Machine-learning estimates, not calculations

TiN(100) (Fm3̄m)/CaGe₂O₅(100) (P1̄) interface by ML-predicted r2SCAN+rVV10 (remark: this method failed a lab check: work of separation) -> work of separation per unit area 0.9 J m⁻²
I41/a SrZnF4(001) on Cmc21 Ca3Ti2O7(100) by ML-predicted r2SCAN+rVV10 -> work of separation per unit area 1.37 J m⁻²
R-3m Cs2O(0001) on Cmcm CaSO4(100) by ML-predicted r2SCAN+rVV10 -> work of separation per unit area 0.4 J m⁻²
CaO₂H₂(0001) (P3̄m1)/MoTe₂(0001) (P6₃/mmc) interface by ML-predicted r2SCAN+rVV10 -> work of separation per unit area 0.28 J m⁻²
ZrTe₂(0001) (P3̄m1)/Ti₃AlN(100) (Pm3̄m) interface by ML-predicted r2SCAN+rVV10 -> work of separation per unit area 1 J m⁻²
TaGe₂(101̄1) (P6₂22)/AlF₃(0001) (R3̄c) interface by ML-predicted r2SCAN+rVV10 (remark: this method failed a lab check: work of separation) -> work of separation per unit area 0.49 J m⁻²
R-3m RbDyS2(0001) on F-43m CdS(111)A by ML-predicted r2SCAN+rVV10 -> work of separation per unit area 0.34 J m⁻²
GaP(111)B (F4̄3m)/GaAs(111)A (F4̄3m) interface by ML-predicted r2SCAN+rVV10 -> work of separation per unit area 2.49 J m⁻²
Pt(111) (Fm3̄m)/BiTi₈O₇(010) (Cmmm) interface by ML-predicted r2SCAN+rVV10 -> work of separation per unit area 3.62 J m⁻²
NiAl(110) (Pm3̄m)/Nb₃Al₂C(110) (P4₁32) interface by ML-predicted r2SCAN+rVV10 -> work of separation per unit area 3.25 J m⁻²
Pnma Ru2Si(010) on Pnma YFeO3(100) by ML-predicted r2SCAN+rVV10 (remark: this method failed a lab check: work of separation) -> work of separation per unit area 2.12 J m⁻²
Ni₂In₃(011̄1) (P3̄m1)/SrMg₂As₂(0001) (P3̄m1) interface by ML-predicted r2SCAN+rVV10 (remark: this method failed a lab check: work of separation) -> work of separation per unit area 1.05 J m⁻²
NbP(001) (I4₁md)/CdCl₂(0001) (R3̄m) interface by ML-predicted r2SCAN+rVV10 (remark: this method failed a lab check: work of separation) -> work of separation per unit area 1.65 J m⁻²
Rh₂P(100) (Fm3̄m)/Mo₂N(101) (I4₁/amd) interface by ML-predicted r2SCAN+rVV10 -> work of separation per unit area 5.29 J m⁻²
GaAs(111)B (F4̄3m)/BaCl₂(001) (Pnma) interface by ML-predicted r2SCAN+rVV10 -> work of separation per unit area 0.44 J m⁻²
PdHg(110) (P4/mmm)/NdZn(111) (Pm3̄m) interface by ML-predicted r2SCAN+rVV10 -> work of separation per unit area 2.55 J m⁻²
YRh₂(100) (Fd3̄m)/ZnO(101̄0) (P6₃mc) interface by ML-predicted r2SCAN+rVV10 (remark: this method failed a lab check: work of separation) -> work of separation per unit area 2.7 J m⁻²
R-3m B6O(01-12) on Pbca ZnAs(100) by ML-predicted r2SCAN+rVV10 -> work of separation per unit area 2.36 J m⁻²
P-6m2 LiPd(10-10) on Pm-3m ThRh3(100) by ML-predicted r2SCAN+rVV10 -> work of separation per unit area 3.28 J m⁻²
Yb(100) (Fm3̄m)/CuInSe₂(101) (I4̄2d) interface by ML-predicted r2SCAN+rVV10 (remark: this method failed a lab check: work of separation) -> work of separation per unit area 1.97 J m⁻²
Im-3m W(111) on Fm-3m Co(111) by ML-predicted r2SCAN+rVV10 -> work of separation per unit area 5.03 J m⁻²
Na(100) (Im3̄m)/PdS(001) (P4₂/m) interface by ML-predicted r2SCAN+rVV10 (remark: this method failed a lab check: work of separation) -> work of separation per unit area 1.53 J m⁻²
CoGa(110) (Pm3̄m)/SrTiO₃(110) (Pm3̄m) interface by ML-predicted r2SCAN+rVV10 (remark: this method failed a lab check: work of separation) -> work of separation per unit area 1.04 J m⁻²
MnS(100) (Fm3̄m)/La₃TaO₇(001) (Cmcm) interface by ML-predicted r2SCAN+rVV10 -> work of separation per unit area 1.27 J m⁻²